A fitted model's guesses for possibly hypothetical materials (not calculations)

We ran ML-r2SCAN on Fe<sub>4</sub>NiZn<sub>5</sub> (No. 123) and found that its ν is 0.32.

When La<sub>7</sub>Si<sub>3</sub>Ni<sub>3</sub>C<sub>2</sub> (No. 146) is calculated with ML-r²SCAN+rVV10, the ν is 0.32.

When Ta<sub>5</sub>VSi<sub>2</sub>Ru<sub>6</sub> (No. 65) is calculated with ML-r2SCAN, the ν is 0.32.

When Ba5Tb6Ho4Zn2Ni3O25 (P4/mbm) is calculated with ML-r2SCAN, the ν is 0.28.